Values estimated by a neural network

crystal  functional  W$_{ad}$ (unrelaxed) [J/m2]
WSi$_2$N$_4$ monolayer/Au(100)  ML-r²SCAN+rVV10  0.5
h-BN monolayer/Ti(10$\bar{1}$0)  ML-r²SCAN+rVV10  1.6
HfSe$_2$ monolayer/Sc(10$\bar{1}$0)  ML-r²SCAN+rVV10  2.2
SnS monolayer/CuZn(110)  ML-r²SCAN+rVV10  0.8